Calculated results with some random noise added

- beta-Ga2O3, N–Be defect pair (NO–BeGa): approximate HSE (remark: Be_Ga–N_O(+2) has rearranged away from the named sites; the host may rearrange around Be_Ga–N_O(+2)) complex binding energy for Be_Ga^{×} + N_O^{••} -> (Be_Ga–N_O)^{••} (> 0 is attractive) 1.3 eV
- diamond-cubic Ge (Fd-3m), H–B defect pair (H_i–B_Ge): approximate HSE complex binding energy for neutral defects (> 0 is attractive) 1.18 eV
- low quartz (SiO2), Mg–C defect pair (MgSi–CSi): approximate HSE (remark: C_Si–Mg_Si can rearrange into a lower defect; the host may rearrange around Mg_Si(0)) complex binding energy for C_Si^{×} + Mg_Si^{×} -> (C_Si–Mg_Si)^{×} (> 0 is attractive) 1.84 eV
- monoclinic HfO2, Y–Sr defect pair (YHf–SrHf): approximate HSE (remark: the host may rearrange around Sr_Hf–Y_Hf(-1); the host may rearrange around Sr_Hf(0)) complex binding energy for Sr_Hf^{×} + Y_Hf′ -> (Sr_Hf–Y_Hf)′ (> 0 is attractive) 0.64 eV